A fitted model's guesses for real and hypothetical materials.

[ML-DFT-r2SCAN] CuSnAs2 in #31: ρ_calc = 5.9 g/cm3